Learned estimates of DFT results for possibly hypothetical materials (not simulated directly):

We ran ML-DFT (r2SCAN) on Pd5Ag2 (R-3m) and found that its ωp is 5.37 eV.

When the YbNiAl(0001) surface (#148) is calculated with ML-DFT (r2SCAN), the work function φ is 2.78 eV.

We ran ML-DFT (r2SCAN) on the ScRu2Sb(110) surface (#225) and found that its work function φ is 4.01 eV.

We ran ML-r²SCAN+rVV10 on ML ZrNCl in contact with Ni(110) and found that its unrelaxed W_sep is 0.72 J/m².

We ran ML-DFT (r2SCAN) on CuFe2Si2 (#139) and found that its E_f is -0.08 eV per atom.

When Cs8K6Th3I11Br15 (#71) is calculated with ML-r²SCAN+rVV10, the hole effective mass is 4.5 m_e.

We ran ML-DFT (r2SCAN) on a-ZrO2 with an AgNi metal gate (remark: a learned potential made the glass) and found that its rigid work of separation is 0.72 J/m².

We ran ML-r²SCAN+rVV10 on a-(ZnO)0.571(Ta2O5)0.19(SnO2)0.238 (remark: a learned potential made the glass) and found that its gravimetric density is 6.92 g/cm^3.

When Sr3Pb2Ga6SnO18 (#38) is calculated with ML-HSEsol, the estimated electronic band gap is 3.33 eV.

We ran ML-DD-RSH-CAM on the Li_Zn defect in Cu2ZnSiS4 (#7) (remark: further charges may be stable) and found that its acceptor ionization energy (0/-) is 0.61 eV.

We ran ML-DFT (r2SCAN) on a-SiO2/a-HfO2 (oxide layer: 75% Ge + 25% Mo) (remark: a learned potential made the glass; this method failed a lab check; the HfO2 is largely crystalline) and found that its Vt shift is -0.145 V.

When Bi on Se's site in MgCd2Se2S (Cmc21) (in the growth that favours it most) is calculated with ML-r²SCAN+rVV10 with HSE06 band edges (remark: further charges may be stable), the formation energy with the Fermi level at midgap is 1.80 eV.

We ran ML-DFT (r2SCAN) on Ba16O15Te (Im-3m) and found that its estimated electronic band gap is 2.05 eV.

When Cs2Rb3InBr6 (C2/m) is calculated with ML-r²SCAN+rVV10, the hole effective mass is 7.3 m_e.

When TiPt6Al (#6) is calculated with ML-DFT (r2SCAN), the B0 is 245 GPa.

When the V_F⁰ defect in BaNbF7 (#11) (F-rich growth conditions) is calculated with ML-DFT (r2SCAN), the formation enthalpy is 5.06 eV.

When a-Hf0.62W0.38O2.172N0.139 is calculated with ML-r²SCAN with HSE06's shift (remark: a learned potential made the glass; this method failed a lab check), the estimated Tauc gap is 3.88 eV.

We ran ML-r²SCAN+rVV10 on IrSi(011) grown on InGaO3(0001) (remark: this method failed a lab check) and found that its work of separation is 2.05 J/m².

We ran ML-DFT (r2SCAN) on the Sc3Rh2Cd3(0001) surface (#189) and found that its surface formation energy is 1.23 J/m².

When Hf2ZrNi3B8 (#38) is calculated with ML-DFT (r2SCAN), the ρ(300 K) is 25.1 μΩ cm.

When amorphous Nb81Ta19 oxide is calculated with ML-DFT (r2SCAN) (remark: a learned potential made the glass), the DC dielectric constant is 23.4.

We ran ML-DFT (r2SCAN) on the HfCrSi2(010) surface (#55) and found that its work function φ is 4.38 eV.

When double perovskite Nd2MgTiO6 is calculated with ML-DFT (r2SCAN), the κL (avg., isotopically pure, 300 K, r2SCAN-BTE) is 5.3 W/m-K.

When the V_Ni⁰ defect in TaNiRuIr (#47) (Ni-rich growth conditions) is calculated with ML-DFT (r2SCAN), the formation enthalpy is 2.58 eV.